According to an ML model of the study of adsorption in HSE06+D4 (starting from r²SCAN's structures), the (10-14) surface of Zr2Zn3Ga in R-3m has a NH adsorption energy (HSE06+D4) of -1.6 eV.
At the ML-r²SCAN with HSE06 band edges level, the Pt7Cu/4H-SiC(000-1) metal-semiconductor junction (remark: this method failed a lab check) shows an n-type Schottky barrier height of 1.0 eV.
At the ML model of a dielectric-dependent hybrid+SOC level, the interface of β-(InxGa1−x)2O3 (x = 0.125) with β-AlxIn1−xGaO3 (x = 0.5), (−201) orientation, at the in-plane lattice constant of β-AlScO3 (remark: this method failed a lab check) shows a valence band step from β-Al0.5In0.5GaO3 to β-In0.25Ga1.75O3 of -0.3 eV.
At the ML-r²SCAN level, Sr8Zr4Ga4Co6Au in P63/mmc shows a predicted bandgap energy of 0.0 eV.
At the ML-GW (G0W0 from r²SCAN) level, Mg35Mn4GeO40 in Cm shows a predicted bandgap energy of 3.9 eV.
At the ML-r²SCAN level, the (20-1) surface of Pt3AlGeGa in P21/c shows a surface energy per unit area of 1.3 J m⁻².
At the ML-r²SCAN level, zirconium(III) nitride in Fm-3m, cubic shows a direction-averaged coefficient of linear thermal expansion (CLTE) at room temperature of 7 ×10⁻⁶ K⁻¹.
According to ML-r²SCAN+rVV10 with HSE06 band edges, Os(0001) on Mg2SiO4(100) (olivine structure) has an n-type Schottky barrier height of 3.7 eV.